Machine-learning estimates for materials that may not exist:

formula; functional; remark; work of interfacial separation [J/m²]
LaMg (100) deposited on hexagonal MoS₂ (0001); ML-r²SCAN+rVV10; this method failed a lab check; 1.5
P63mc PbI2(0001) [4H polytype] on Aea2 Si2CN4(100); ML-r²SCAN+rVV10; this method failed a lab check; 0.2
Pna21 BiInO3(110) on P63/mmc Nb2GaC(0001); ML-r²SCAN+rVV10; this method failed a lab check; 3.7
Fm-3m TiN(100) on P4/nmm InBi(001); ML-r²SCAN+rVV10; this method failed a lab check; 0.7
Ba₂ZnSb₂ (010) deposited on CdCl₂ (0001); ML-r²SCAN+rVV10; this method failed a lab check; 0.3
ZrTe₃ (10-1) deposited on BaSnO₃ (100), coincidence cell 2; ML-r²SCAN+rVV10; this method failed a lab check; 0.7
Ta₂Si (101) deposited on BiOI (001); ML-r²SCAN+rVV10; this method failed a lab check; 0.7
GaAs (110) deposited on AgAlO₂ (10-10); ML-r²SCAN+rVV10; this method failed a lab check; 0.7
PrOCl (001) deposited on cubic CdS (100); ML-r²SCAN+rVV10; this method failed a lab check; 0.5
Im-3m Fe(110) on R-3m Sr3P2O8(01-12); ML-r²SCAN+rVV10; this method failed a lab check; 0.9
Li (110) deposited on SnTe (100); ML-r²SCAN+rVV10; this method failed a lab check; 1.2
TiH₂ (112) deposited on GeSe (100), coincidence cell 3; ML-r²SCAN+rVV10; this method failed a lab check; 1.2
Fd-3m TiW(111) [bcc (111)] on Pnma Pt3Ge2(001); ML-r²SCAN+rVV10; this method failed a lab check; 4.5
AlInAs₂ (001) [zincblende (100)] deposited on tetragonal MoO₂ (001); ML-r²SCAN+rVV10; this method failed a lab check; 1.2
SrHCl (001) deposited on Ba₂In₂O₅ (100); ML-r²SCAN+rVV10; this method failed a lab check; 0.8
HfO₂ (010) (Pbca) deposited on TmOI (001); ML-r²SCAN+rVV10; this method failed a lab check; 0.3
CuS (0001) deposited on Cu (111), coincidence cell 4; ML-r²SCAN+rVV10; this method failed a lab check; 1.9
Cmc21 Bi2SiO5(110) on Fm-3m K2PtCl6(110); ML-r²SCAN+rVV10; this method failed a lab check; 0.3
Ti₃AlC (100) deposited on Er (0001); ML-r²SCAN+rVV10; this method failed a lab check; 3.0
K₂S (110) deposited on MoSe₂ (0001); ML-r²SCAN+rVV10; this method failed a lab check; 0.3
TaAs₂ (20-1) deposited on CuGaSe₂ (101); ML-r²SCAN+rVV10; this method failed a lab check; 0.8
MgWO₄ (010) deposited on LaOF (101); ML-r²SCAN+rVV10; this method failed a lab check; 1.0
I4/mmm TiAl3(112) on R-3c Al2O3(11-23), fit 2; ML-r²SCAN+rVV10; this method failed a lab check; 1.7
trigonal GeO₂ (01-11) deposited on BeO (10-10); ML-r²SCAN+rVV10; this method failed a lab check; 1.5
ScSi (001) deposited on SrCaSi (001); ML-r²SCAN+rVV10; this method failed a lab check; 1.3
MnF₂ (100) deposited on La₂SiO₅ (10-1); ML-r²SCAN+rVV10; this method failed a lab check; 1.0
MnF₂ (110) deposited on ThRh₃ (100); ML-r²SCAN+rVV10; this method failed a lab check; 1.6
V₃Sn (100) deposited on Si (110), coincidence cell 2; ML-r²SCAN+rVV10; this method failed a lab check; 3.4
LaZn₅ (0001) deposited on NbRu (101); ML-r²SCAN+rVV10; this method failed a lab check; 3.6
Pm-3m ScAl3(110) on Pm-3m KBr(110); ML-r²SCAN+rVV10; this method failed a lab check; 0.6
TmAu (110) deposited on PdAs₂ (110); ML-r²SCAN+rVV10; this method failed a lab check; 2.5
TiAl₃ (112) deposited on TiN (100); ML-r²SCAN+rVV10; this method failed a lab check; 1.8